pretty sure the ML-estimated atomic volume Ω of MgInAu<sub>2</sub> is 19.35 Å³
The ML-estimated Debye temperature of I<sub>2</sub>O<sub>7</sub> is 270 K.